Machine-learning estimates for possibly hypothetical materials (not first-principles results)

1. Li2Al10Zn5Cu3Se20 (space group P21/m): ML-HSE06 hybrid DFT predicted band gap 0.0 eV
2. Li<sub>2</sub>Hf<sub>3</sub>Te<sub>7</sub> (space group R3, no. 146): ML-HSE06 hybrid DFT predicted band gap 0.8 eV
3. Ni3AgAs3 (space group Pm): ML-HSE06 hybrid DFT predicted band gap 0.0 eV
4. KRb2Cl3O12 (space group Cmcm): ML-HSE06 hybrid DFT predicted band gap 7.7 eV
5. CaNiF<sub>4</sub> (space group Cmc2<sub>1</sub>, no. 36): ML-HSE06 hybrid DFT predicted band gap 6.4 eV
6. C<sub>6</sub>H<sub>13</sub>N<sub>3</sub>O<sub>9</sub>Mo<sub>2</sub> (space group P-1, no. 2): ML-HSE06 hybrid DFT predicted band gap 4.5 eV
7. Be<sub>5</sub>O<sub>2</sub>N<sub>2</sub> (space group Ibam, no. 72): ML-HSE06 hybrid DFT predicted band gap 5.6 eV
8. Ca<sub>2</sub>BTi<sub>3</sub>O<sub>5</sub>P<sub>3</sub> (space group R3, no. 146): ML-HSE06 hybrid DFT predicted band gap 1.4 eV